Ge<sub>Sb</sub> in PtScSb [F-43m, No. 216] was studied in ML-HSE06 (remark: further charges may be stable), where its (-/0) level relative to the valence band maximum equals 0.02 eV.
Within ML-r2SCAN with HSE06 band edges, V<sub>O</sub> in BaSi<sub>6</sub>ON<sub>8</sub> [Imm2, No. 44] (remark: further charges may be stable) is found to have a (-/0) level relative to the valence band maximum of 4.65 eV.
Ag vacancy in Ag2V4O11 [C2/m] was studied in ML-r2SCAN with HSE06 band edges (remark: further charges may be stable), where its (-/0) level relative to the valence band maximum equals 0.50 eV.
Within ML-HSE06, a Te-on-Sb substitution in Ga7TmSb8 [F-43m] (remark: further charges may be stable; 4f levels left out) is found to have a (-/0) level relative to the valence band maximum of 0.96 eV.
Within ML-HSE06, H<sub>i</sub> in CuCaP [P6<sub>3</sub>/mmc, No. 194] (remark: further charges may be stable) is found to have a (-/0) level relative to the valence band maximum of 0.00 eV.
V<sub>Si</sub> in ZnSm<sub>2</sub>Sr<sub>2</sub>SiO<sub>8</sub> [Pc, No. 7] was studied in ML-r2SCAN with HSE06 band edges (remark: further charges may be stable; 4f levels left out), where its (-/0) level relative to the valence band maximum equals 1.89 eV.
Se<sub>Cd</sub> in CdMg<sub>3</sub>Se<sub>4</sub> [P-43m, No. 215] was studied in ML-r2SCAN+rVV10 with HSE06 band edges (remark: further charges may be stable), where its (-/0) level relative to the valence band maximum equals 2.27 eV.
Ca<sub>Te</sub> in TiCaTeO<sub>6</sub> [Pna2<sub>1</sub>, No. 33] was studied in ML-r2SCAN with HSE06 band edges (remark: further charges may be stable), where its (-/0) level relative to the valence band maximum equals 1.20 eV.
Within ML-DD-RSH-CAM, S vacancy in NaPt2S3 [R-3m] (remark: further charges may be stable) is found to have a (-/0) level relative to the valence band maximum of 1.89 eV.
Within ML-DD-RSH-CAM, Al<sub>H</sub> in Al<sub>35</sub>N<sub>36</sub>H<sub>3</sub> [P3m1, No. 156] (remark: further charges may be stable) is found to have a (-/0) level relative to the valence band maximum of 5.32 eV.
C<sub>O</sub> in CuYO<sub>2</sub> [R-3m, No. 166] was studied in ML-HSE06 (remark: further charges may be stable), where its (-/0) level relative to the valence band maximum equals 2.16 eV.
Li on Sr's site in Sr3(PO4)2 [R-3m] was studied in ML-r2SCAN with HSE06 band edges (remark: further charges may be stable), where its (-/0) level relative to the valence band maximum equals 1.33 eV.